Values estimated by a neural network for known or invented materials (not simulated directly)

Q: What does ML-r2SCAN+rVV10 with HSE06 band edges give for zinc metavanadate (10-1) (C2/m) contacted by zirconium(10-10) (P63/mmc) (remark: this method failed a lab check)?
A: The Schottky barrier height for electrons is 0.4 eV.

Task: estimate the ML-r2SCAN+rVV10 result for a-Al₀.₆₇Ca₀.₁₈Si₀.₁₅O₁.₄₈₅ (remark: a learned potential made the glass).
Answer: tensile modulus 109 GPa

Task: estimate the ML-r²SCAN result for a (100) slab of orthorhombic neptunium scandium manganese oxide (Np6Sc2MnO19) [Pnn2].
Answer: surface energy γ 1.0 J/m^2

Task: estimate the ML-r²SCAN result for the (01-2) triclinic Gd2Ge2O7 surface [P1].
Answer: surface energy γ 1.1 J/m^2

Task: estimate the ML-r²SCAN result for Ni3V2Mn5 [R3m].
Answer: ΔE_f -0.1 eV/atom

Q: What does ML-r²SCAN give for monoclinic InFeB4O9 [P21] (300 K)?
A: The lattice thermal conductivity without isotope scattering is 6 W m⁻¹ K⁻¹.

Task: estimate the ML-HSE06, on the structure from r2SCAN+U result for triclinic Cr2Sn3GeO11 [P-1].
Answer: ε_∞ 4.3

Task: estimate the ML-r²SCAN result for Zr3Si on amorphous Al2O3 (remark: a learned potential made the glass).
Answer: work of separation with slabs frozen at the interface geometry 2.8 J/m^2

Q: What does ML-r2SCAN with hybrid band edges give for amorphous GeZrO4 on monolayer WSe2 (remark: a learned potential made the glass; this method failed a lab check)?
A: The conduction band offset (GeZrO4 minus WSe2) is 0.7 eV.

Task: estimate the ML-r2SCAN+rVV10 result for a (001) slab of tetragonal sodium cadmium indium telluride (NaCd2InTe4) [I-42m].
Answer: surface energy γ 0.4 J/m^2

Q: What does an ML model of a dielectric-dependent hybrid + SOC give for the junction between β-Ga1.75In0.25O3 and β-In0.5Al1.5O3, strained to β-In0.25Ga1.75O3 (001) (remark: this method failed a lab check)?
A: The CBM of β-Al1.5In0.5O3 relative to β-In0.25Ga1.75O3 is 0.9 eV.

Task: estimate the ML-r2SCAN+rVV10 result for cubic ordered Mg0.125Cd0.875S [F-43m].
Answer: average linear thermal expansivity at T = 300 K 4 10⁻⁶/K

Task: estimate the ML-r²SCAN result for Sc3Ir2Ag [P4/mmm].
Answer: Drude plasma frequency 4.4 eV

Task: estimate the ML-r²SCAN result for an amorphous SiO2–HfO2 dielectric stack incorporating a layer of Na–Al–O with cation fractions of 75% Na and 25% Al (remark: a learned potential made the glass; this method failed a lab check; the HfO2 is largely crystalline).
Answer: Vth change -1.21 V

Q: What does ML-HSE06 give for tetragonal Sr2FeSbO6 [I4/m]?
A: The ε_∞ is 4.2.

Task: estimate the ML-r²SCAN result for orthorhombic Cu2P2O7 [Fdd2] (300 K).
Answer: lattice thermal conductivity without isotope scattering 2.1 W m⁻¹ K⁻¹

Task: estimate the ML-r2SCAN+rVV10 result for palladium(001) on a ruthenium dioxide (100) substrate (remark: this method failed a lab check).
Answer: reversible work per unit area to separate the interface into two free surfaces 2.0 J/m^2

Task: estimate the ML-HSE06 result for a Mg monovacancy in orthorhombic strontium magnesium beryllium telluride (Sr2Mg3Be4Te9) [Cmc21] (remark: further charges may be stable).
Answer: trap level E_t − E_v (1−/0) 0.4 eV

Task: estimate the ML-r2SCAN+rVV10 with HSE06 band edges result for niobium(110) on an aluminum phosphate (10−12) substrate.
Answer: Schottky barrier height for electrons 2.7 eV

Q: What does ML-r2SCAN with HSE06 band edges give for vanadium incorporated on the Na sublattice in triclinic potassium sodium molybdenum oxide (K5Na3Mo4O16) [P1] (in the growth limit that most favours this defect) (remark: further charges may be stable)?
A: The formation energy ΔE_f with the Fermi level at the center of the bandgap is 0.1 eV.

Task: estimate the ML-HSE06 + SOC result for AlAs0.625Sb0.375/MgS0.625Te0.375 on InP(001) (remark: this method failed a lab check).
Answer: CBM of MgS0.625Te0.375 relative to AlAs0.625Sb0.375 0.1 eV

Task: estimate the ML-r2SCAN+rVV10 result for paired Cr-on-Te and Te-on-Cr antisites in rhombohedral Cr2Te2S [R-3m] (charge: 0).
Answer: defect formation energy E_form of a closely spaced antisite pair 4.6 eV

Task: estimate the ML-r2SCAN and r2SCAN+rVV10 result for monoclinic HfTeSe4 [C2/m].
Answer: ε_∞ 15

Task: estimate the ML-r²SCAN result for BaY3Mg8 [R3m].
Answer: estimated VBM–CBM gap 0.0 eV